Predictions of a model fitted to DFT for known or invented materials.

We ran ML-DFT-r2SCAN on AsCl2PSi2 in P3 and found that its shear modulus G is 8 GPa. When Al2Zn4CuO8 in R3 is calculated with ML-DFT-r2SCAN, the shear modulus G is 46 GPa. When Fe10Ge2NiO22Ra2 in P-3m1 is calculated with ML-r²SCAN+U, the shear modulus G is 64 GPa. When Li2MgMn3Pt4Sn2 in P4/nmm is calculated with ML-DFT-r2SCAN, the shear modulus G is 42 GPa. We ran ML-DFT-r2SCAN on AgGaLaSc in F-43m and found that its shear modulus G is 23 GPa. We ran ML-DFT-r2SCAN on CuNi4Pt in Cmmm and found that its shear modulus G is 87 GPa. When LaLu2Ga3Fe2O12 in P1 is calculated with ML-r²SCAN+U, the shear modulus G is 89 GPa. We ran ML-DFT-r2SCAN on Ga2O7Sc2Zn in P63mc and found that its shear modulus G is 76 GPa.